ML-DFT-r2SCAN predicts that a (112) slab of Sr2Fe8Bi4Pd5 [P4/nbm, no. 125] has an E_ad of Cl using r²SCAN of -1.95 eV. ML-DFT-r2SCAN predicts that a neutral Pd vacancy in TbScPd2 [Fm-3m] (Pd-rich) has an E_f of 1.87 eV. ML-r2SCAN+rVV10 predicts that R-3m AgScO2(0001) on P-4m2 InGaP2(100) [zincblende (110)] (remark: this method failed a lab check) has a work of separation W_sep of 1.62 J/m². ML-DFT-r2SCAN predicts that La(ClO4)3 [P63/m, no. 176] has a K_0 of 27.6 GPa. ML-r2SCAN with hybrid band edges predicts that the Ge7Sn/amorphous Al0.8Si0.2O1.6 interface (remark: a learned potential made the glass; this method failed a lab check) has a CBO (barrier for electrons) of 3.51 eV. ML-DFT-r2SCAN gives UO2(ClO3)2 [P21/c] an electronic dielectric constant of 2.99. an ML model of the study of adsorption in HSE06 (starting from r2SCAN's structures) predicts that a (111) slab of Zr5Co3 [P-43m, no. 215] has a HCOO adsorption energy (HSE06) of -3.81 eV. ML-DFT-r2SCAN gives a (10-14) slab of Be3La4Si4C5 [R-3m, no. 166] a surface energy of 1.11 J/m². ML-HSEsol gives Fr2SnI2Br4 [I4/mmm, no. 139] a low-frequency dielectric constant of 7.4. ML-DFT-r2SCAN predicts that Sr3Zr3RhPd2 [P-6, no. 174] has a G of 18.5 GPa. ML-DFT-r2SCAN gives CaLa7Y4 [P-1] a predicted energy band gap of 0.00 eV. ML-DFT-r2SCAN gives crystalline Zr3V on amorphous Al2O3 with 4.5 O/nm² between them (remark: a learned potential made the glass; this method failed a lab check) an effective work function of the metal on the dielectric of 3.53 eV. ML-DFT-r2SCAN predicts that amorphous SiO2/HfO2 with an oxide layer of 50% Ra and 50% Sc, at 10.9×10¹⁴ cations/cm² (remark: a learned potential made the glass; this method failed a lab check; the HfO2 is largely crystalline) has a V_th shift of -0.701 V. ML-RPBE gives a (10-14) slab of Y2PTe [R-3m, no. 166] an E_ads of CO (RPBE) of -0.55 eV. ML-r2SCAN with HSE06 band edges predicts that yttrium replacing calcium in Ba2CaWO6 [I4/m, no. 87] (optimal growth conditions for forming the defect) (remark: further charges may be stable) has a formation energy for E_F in the middle of the band gap of -1.68 eV. ML-DFT-r2SCAN predicts that a (110) slab of Ti3VN2 [Imma, no. 74] has a surface energy of 2.45 J/m².